Ba$_{8}$Bi$_{4}$Zr$_{3}$O$_{24}$ [I4/mmm, No. 139] | ML-DFT (r2SCAN) | r2SCAN electronic dielectric constant 4.68
(SiO)$_{2}$(Sb$_{2}$O$_{4}$)(OH)$_{2}$·2H$_{2}$O [P$\bar{1}$, No. 2] | ML-r²SCAN+U+rVV10 and HSE06 | optical permittivity ε$_{opt}$ 2.94
KGaTe$_{2}$ [I$\bar{4}$2d, No. 122] | ML-r²SCAN and r²SCAN+rVV10 | optical permittivity ε$_{opt}$ 6.16
Ba$_{2}$CoSbO$_{6}$ [I4/mmm, No. 139] | ML-r²SCAN+U and HSE06 | optical permittivity ε$_{opt}$ 4.96
Ba$_{3}$HgSbRhS$_{8}$ [Cmc2$_{1}$, No. 36] | ML-hybrid DFT (HSE06) | optical permittivity ε$_{opt}$ 6.44
Sr$_{3}$BAs$_{3}$O$_{12}$ [Ibca, No. 73] | ML-PBE0 | optical permittivity ε$_{opt}$ 2.74
AuAl$_{5}$S$_{8}$ [P$\bar{4}$2m, No. 111] | ML-r²SCAN and r²SCAN+rVV10 | optical permittivity ε$_{opt}$ 5.16
AlRhO$_{3}$ [Pnma, No. 62] | ML-hybrid DFT (HSE06) | optical permittivity ε$_{opt}$ 5.43
RhSbTe [P2$_{1}$3, No. 198] | ML-hybrid DFT (HSE06) | optical permittivity ε$_{opt}$ 20.7
SrTi$_{2}$F$_{10}$ [C2/c, No. 15] | ML-DFT (r2SCAN) | optical permittivity ε$_{opt}$ 2.42
Bi$_{24}$PtSb$_{7}$S$_{48}$ [P1, No. 1] | ML-hybrid DFT (HSE06) | optical permittivity ε$_{opt}$ 9.7
Mg$_{2}$NiPdO$_{6}$ [C2/m, No. 12] | ML-DFT (r2SCAN) | r2SCAN electronic dielectric constant 7.74